Learned estimates of DFT results:

crystal	symmetry	method	remark	result
Sn3PdLa3	Cmcm	ML-r2SCAN	-	predicted band gap 0.00 eV
Al2Cu9Sb	P4/mmm	ML-r2SCAN	-	shear modulus 50 GPa
stack of two Ni2BiTe2 monolayers	-	ML-r2SCAN+rVV10	this method failed a lab check	work of separation 0.443 J/m²
AlCaAgP2	C2/m	ML-r2SCAN	-	formation energy -0.77 eV per atom
P2S3	P21/c	ML-HSE06+D3	-	predicted band gap 3.01 eV
BiHgP	P3m1	ML-r2SCAN+rVV10	-	plasma frequency 5.14 eV
Zr4P2N	Fd-3m	ML-r2SCAN	-	plasma frequency 2.58 eV
cubic Bi4Ge3O12(100)/monoclinic As2Te3(001) interface	-	ML-r2SCAN+rVV10	this method failed a lab check	work of separation 0.37 J/m²